Estimates from a network trained on simulations for real and hypothetical materials:

When TaFeP (P4/nmm) is calculated with ML-r²SCAN, the Drude plasma frequency is 2.31 eV.

We ran ML-r²SCAN on Sc6PdP2 (P-62m) and found that its Drude plasma frequency is 2.23 eV.

We ran ML-r²SCAN on La4Mg5InAg2Ir3 (P-6m2) and found that its Drude plasma frequency is 2.96 eV.

When cubic Ag3ZnO2 (Fd-3m) is calculated with ML-r²SCAN, the Drude plasma frequency is 1.77 eV.